These calculated values have been blurred a little, so none is exact

1. zinc-blende gallium monoarsenide, nitrogen–vacancy defect pair (N(As)–V(Ga)): approximate HSE06 (remark: v_Ga can rearrange into a lower defect) binding energy (positive if bound) for (N(As)–V(Ga)) (q = -1) formed from N(As) (q = 0) + V(Ga) (q = -1) 0.33 eV